Predictions of a model fitted to DFT for known or invented materials:

* HfPd5Al4 (P4/mmm), (105) surface: ML-r²SCAN surface energy per unit area 1.54 J m-2
* PdAs3 (I-42d), (211) surface: ML-r2SCAN+rVV10 surface energy per unit area 0.68 J m-2
* BPTeSe3 (P-1), (201) surface: ML-r2SCAN+rVV10 surface energy per unit area 0.20 J m-2
* Tl3NbTe4 (Pnma), (021)-oriented surface: ML-r2SCAN+rVV10 surface energy per unit area 0.25 J m-2
* HgBe7Te8 (F-43m), (110)-oriented surface: ML-r2SCAN+rVV10 surface energy per unit area 0.46 J m-2
* Cs2KTl3In6Te3Se9 (P-1), (001)-oriented surface: ML-r2SCAN+rVV10 surface energy per unit area 0.25 J m-2
* olivine lithium zinc bromide, (010)-oriented surface: ML-r²SCAN surface energy per unit area 0.17 J m-2
* SrHfMg4Sc3Zn (R-3m), (10-14) surface: ML-r²SCAN surface energy per unit area 0.98 J m-2
* Ba4Pb3O10 (Cmce), (010) surface: ML-r2SCAN+U surface energy per unit area 0.62 J m-2
* HfSnGeTe4 (Pnma), (100)-oriented surface: ML-r2SCAN+rVV10 surface energy per unit area 0.24 J m-2
* NaCaAlF6 (P321), (10-10) surface: ML-r²SCAN surface energy per unit area 0.70 J m-2
* ZnCo5Sb2IrPd2 (P4/nmm), (100)-oriented surface: ML-r²SCAN surface energy per unit area 1.29 J m-2
* Ba2OTe (Cmcm), (041)-oriented surface: ML-r²SCAN surface energy per unit area 0.39 J m-2
* Ba2CaY3BiSb2S9 (P-1), (010)-oriented surface: ML-r²SCAN surface energy per unit area 0.43 J m-2
* KSbO2 (Pnma), (013)-oriented surface: ML-r2SCAN+D4 surface energy per unit area 0.30 J m-2
* PtCu4Zn5 (P4/mmm), (103)-oriented surface: ML-r²SCAN surface energy per unit area 1.37 J m-2